Machine-learning estimates, not calculations

[ML-r²SCAN+rVV10] TmIn3(111) [Pm-3m]/Nb5B6(010) [Cmmm] interface: work of separation W_sep = 3.23 J/m2